Approximate values: calculated results with some random noise added.

Using approximate HSE06, we find that the (0/−) level's depth below the conduction band minimum for a selenium divacancy (V_Se–V_Se) in 2H-WSe2 is about 0.21 eV.
The approximate HSE06 (0/−) level's depth below the conduction band minimum for a lithium–vacancy defect pair (Li_i–V_Si) in alpha-quartz SiO2 (remark: the host may rearrange around v_Si–Li_i(0); the host may rearrange around v_Si–Li_i(-1)) is 5.2 eV.
If approximate HSE06 is used for a vacancy–phosphorus defect pair (V_Zn–P_Te) in sphalerite ZnTe (remark: P_Te–v_Zn can rearrange into a lower defect), the resulting (2−/3−) level's depth below the conduction band minimum is about 0.72 eV.
With the approximate HSE06 functional, the (+/0) level's depth below the conduction band minimum for a carbon–aluminum defect pair (C_B–Al_B) in hexagonal BN works out to 1.04 eV.
The short answer is that the approximate HSE06 (2+/+) level's depth below the conduction band minimum for a calcium–carbon defect pair (Ca_Zr–C_O) in monoclinic ZrO2 (remark: the host may rearrange around C_O–Ca_Zr(+2); the host may rearrange around C_O–Ca_Zr(+1)) is 2.06 eV.
In the approximate HSE06 description of an oxygen–aluminum defect pair (O_i–Al_La) in A-type La2O3, the (0/2−) level's depth below the conduction band minimum is about 3.48 eV.
In this work, the (+/0) level's depth below the conduction band minimum for a nitrogen–boron defect pair (N_i–B_Ga) in hexagonal GaN at the approximate HSE06 level is about 2.1 eV.
Result for a vacancy–fluorine defect pair (V_Ga–F_O) in beta-Ga2O3 (C2/m), approximate HSE06 level, (+/0) level's depth below the conduction band minimum: about 3.29 eV.
Checked the approximate HSE06 (−/3−) level's depth below the conduction band minimum for an yttrium–germanium defect pair (Y_La–Ge_La) in A-La2O3 (remark: Ge_La–Y_La(-1) has rearranged away from the named sites; the host may rearrange around Ge_La–Y_La(-1); the host may rearrange around Ge_La–Y_La(-3)) and got 1.65 eV.
If approximate HSE06 is used for a carbon–carbon defect pair (C_O–C_O) in bixbyite In2O3 (Ia-3) (remark: a level of C_O–C_O may be missing), the resulting (4+/2+) level's depth below the conduction band minimum is about 1.3 eV.
For a silicon–oxygen defect pair (Si_C–O_C) in 4H-SiC, the (2+/0) level's depth below the conduction band minimum at the approximate HSE06 level of theory is about 1.88 eV.
Modelling S on O's site next to interstitial F in alpha-quartz SiO2 (P3221) (remark: S_O–F_i(+3) can rearrange into a lower defect; S_O–F_i(+3) may not be converged; the host may rearrange around S_O–F_i(+3)) with approximate HSE06, one finds that the (3+/+) level's depth below the conduction band minimum is about 7.87 eV.
The approximate HSE06 (0/−) level's depth below the conduction band minimum for a magnesium–lanthanum defect pair (Mg_Hf–La_Hf) in monoclinic HfO2 (P21/c) (remark: the host may rearrange around La_Hf–Mg_Hf(0); the host may rearrange around La_Hf–Mg_Hf(-1)) is 4.83 eV.
